Within ML-hybrid DFT (HSE06), Al2Te2S [Imm2] is found to have a refractive index of 2.47.
Within ML-hybrid DFT (HSE06), C9H20N2O4 [P21, no. 4] is found to have a refractive index of 1.537.
ordered Al2In0.4Ga0.6BN4 [Pmn21, no. 31] was studied in ML-hybrid DFT (HSE06), where its refractive index equals 2.11.
Within ML-hybrid DFT (HSE06), Dy4Si2O7S3 [I41/amd] is found to have a refractive index of 2.14.
Within ML-r2SCANh, of the electrons alone, at long wavelengths, Cd1 Hg2 Te3 [Cmc21, no. 36] is found to have a refractive index of 3.09.
Nb2O5 [C2/m] was studied in ML-r2SCAN and r2SCAN+rVV10, where its refractive index equals 2.18.
CsHg(NO3)Cl2 [P63/mmc] was studied in ML-DFT (r2SCAN), where its refractive index equals 1.635.
Within ML-hybrid DFT (HSE06), Bi1 Cr2 S8 Y1 [F222, no. 22] is found to have a refractive index of 2.93.